Estimates for ideal, clean interfaces

Q: What does ML-r2SCAN+rVV10 give for I4/mmm Pa(101) on P63/mmc Ru(0001)?
A: The work of separation (WoS) is 5.72 J m⁻².

Q: What does ML-r2SCAN+rVV10 give for an YPd3(111) [Pm-3m]/Ba5Ta4O15(0001) [P-3m1] stack (remark: this method failed a lab check: work of separation)?
A: The work of separation (WoS) is 1.5 J m⁻².

Q: What does ML-r2SCAN+rVV10 give for CuZn(110) on YTaO4(010) (M′-fergusonite structure) (remark: this method failed a lab check: a work of adhesion's change between two substrates)?
A: The interfacial cleavage energy is 0.53 J m⁻².

Q: What does ML-r2SCAN+rVV10 give for a Ru2Si(010) [Pnma]/FePt(100) [P4/mmm] stack?
A: The work of separation (WoS) is 4.46 J m⁻².

Q: What does ML-r2SCAN+rVV10 give for a NiGe(001) [Pnma]/LaRh2(100) [Fd-3m] stack?
A: The work of separation (WoS) is 3.5 J m⁻².

Task: estimate the ML-r2SCAN+rVV10 result for a ZrIr3(100) [Pm-3m]/WB(112) [I4_1/amd] stack.
Answer: work of separation (WoS) 5.23 J m⁻²

Q: What does ML-r2SCAN+rVV10 give for an YSi2(10-11) [P6/mmm]/RbNdSe2(0001) [R-3m] stack (remark: this method failed a lab check: work of separation)?
A: The work of separation (WoS) is 0.26 J m⁻².

Q: What does ML-r2SCAN+rVV10 give for a FeB(001) [Pnma]/NaCl(100) [Fm-3m] stack (remark: this method failed a lab check: work of separation)?
A: The work of separation (WoS) is 0.42 J m⁻².

Task: estimate the ML-r2SCAN+rVV10 result for an AuSn(10-11) [P6_3/mmc]/Nb3Al2C(100) [P4_132] stack.
Answer: work of separation (WoS) 2.73 J m⁻²

Q: What does ML-r2SCAN+rVV10 give for an In(001) [I4/mmm]/PbTe(100) [Fm-3m] stack (remark: this method failed a lab check: work of separation)?
A: The work of separation (WoS) is 0.57 J m⁻².

Q: What does ML-r2SCAN+rVV10 give for a HfRu(110) [Pm-3m]/InTe(100) [Fm-3m] stack?
A: The work of separation (WoS) is 2.22 J m⁻².

Task: estimate the ML-r2SCAN+rVV10 result for a Mg(10-11) [P6_3/mmc]/Pt2Ge(11-21) [P-62m] stack.
Answer: work of separation (WoS) 2.89 J m⁻²

Q: What does ML-r2SCAN+rVV10 give for a BeTe(110) [F-43m]/YCuO2(11-20) [P6_3/mmc] stack?
A: The work of separation (WoS) is 1 J m⁻².

Q: What does ML-r2SCAN+rVV10 give for a NiSi3P4(100) [I-42m]/SrCO3(101) [Pnma] stack?
A: The work of separation (WoS) is 0.6 J m⁻².

Q: What does ML-r2SCAN+rVV10 give for a BaMoO3(100) [Pm-3m]/NbIr3(110) [Pm-3m] stack?
A: The work of separation (WoS) is 3.08 J m⁻².

Task: estimate the ML-r2SCAN+rVV10 result for Pm-3m BaMoO3(110) on F-43m CdS(110) (remark: this method failed a lab check: work of separation).
Answer: work of separation (WoS) 1.33 J m⁻²

Q: What does ML-r2SCAN+rVV10 give for an YGe(010) [Cmcm]/YNi2(111) [Fd-3m] stack?
A: The work of separation (WoS) is 2.56 J m⁻².

Task: estimate the ML-r2SCAN+rVV10 result for a Ni3Si(110) [Pm-3m]/SnO2(101) [P4_2/mnm] stack (remark: this method failed a lab check: work of separation).
Answer: work of separation (WoS) 2.45 J m⁻²

Task: estimate the ML-r2SCAN+rVV10 result for an Al(110) [Fm-3m]/Zr3Te(110) [I-4] stack.
Answer: work of separation (WoS) 3.86 J m⁻²

Task: estimate the ML-r2SCAN+rVV10 result for Ag(001) deposited on C(110) (diamond structure) (remark: this method failed its lab check).
Answer: interfacial cleavage energy 2.04 J m⁻²

Task: estimate the ML-r2SCAN+rVV10 result for an Al(110) [Fm-3m]/ScPt3(111) [Pm-3m] stack.
Answer: work of separation (WoS) 3.44 J m⁻²

Q: What does ML-r2SCAN+rVV10 give for Fm-3m CoSi2(110) on I-4 BAsO4(100) (remark: this method failed a lab check: work of separation)?
A: The work of separation (WoS) is 1.09 J m⁻².

Task: estimate the ML-r2SCAN+rVV10 result for a Ta3Al2C(100) [P4_132]/GeS(100) [Pnma] stack (remark: this method failed a lab check: work of separation).
Answer: work of separation (WoS) 1.91 J m⁻²

Q: What does ML-r2SCAN+rVV10 give for an IrSi(011) [Pnma]/Ti2GaN(10-11) [P6_3/mmc] stack?
A: The work of separation (WoS) is 3.1 J m⁻².

Q: What does ML-r2SCAN+rVV10 give for a CuAlO2(01-12) [R-3m]/TiPtGe(100) [F-43m] stack?
A: The work of separation (WoS) is 1.52 J m⁻².

Task: estimate the ML-r2SCAN+rVV10 result for a LaSb(100) [Fm-3m]/MgPd(110) [Pm-3m] stack.
Answer: work of separation (WoS) 1.42 J m⁻²

Q: What does ML-r2SCAN+rVV10 give for an Au(110) [Fm-3m]/InF3(10-14) [R-3c] stack (remark: this method failed a lab check: work of separation)?
A: The work of separation (WoS) is 0.78 J m⁻².

Task: estimate the ML-r2SCAN+rVV10 result for Fe(110) deposited on BaO-terminated BaZrO3(001) (cubic perovskite structure) (remark: this method failed a lab check: a work of adhesion's change between two substrates).
Answer: interfacial cleavage energy 1.16 J m⁻²

Task: estimate the ML-r2SCAN+rVV10 result for a Ta2Te3(20-1) [C2/m]/Cr2AlC(10-10) [P6_3/mmc] stack.
Answer: work of separation (WoS) 0.55 J m⁻²

Task: estimate the ML-r2SCAN+rVV10 result for a MgCu2(110) [Fd-3m]/ZnCN2(110) [I-42d] stack (remark: this method failed a lab check: work of separation).
Answer: work of separation (WoS) 1.08 J m⁻²

Task: estimate the ML-r2SCAN+rVV10 result for a La(0001) [P6_3/mmc]/NiTe2(0001) [P-3m1] stack.
Answer: work of separation (WoS) 2.39 J m⁻²

Q: What does ML-r2SCAN+rVV10 give for a Ti5Te4(100) [I4/m]/AlInAs2(100) [P-4m2] [zincblende (110)] stack (remark: this method failed a lab check: work of separation)?
A: The work of separation (WoS) is 0.37 J m⁻².